Formula, Space group, Case, Theory, Energy of formation [eV]
Zr3GeO8, P21, "neutral Zr vacancy, Zr-rich", ML-r²SCAN, 15.68
Ra2CuScO4, #123, "v_O⁰ defect, O-rich", ML-r²SCAN, 5.11
Ni15TiAl4, P4/mmm, "neutral Ti vacancy, Ti-rich", ML-r²SCAN, 3.86
La4InSc3O12, #15, "v_O⁰ defect, O-rich", ML-r²SCAN, 5.32
Al23Ge6RuO48, Pm, "neutral O vacancy, O-rich", ML-r²SCAN, 4.15
PdSb, #194, "v_Sb⁰ defect, Sb-rich", ML-r²SCAN, 1.54
Li2CuVSe4, Fddd, "neutral Cu vacancy, Cu-rich", ML-r²SCAN+rVV10, 1.38
NiGeF6, #148, "v_Ni⁰ defect, Ni-rich", ML-r²SCAN+U, 8.30